Rough figures, taken from calculations and perturbed at random

{"formula": "monoclinic HfO2", "case": "Ti_Hf–Mg_Hf pair", "xc": "approximate HSE", "(3−/2−) defect level below the bottom of the conduction band [eV]": 1.25}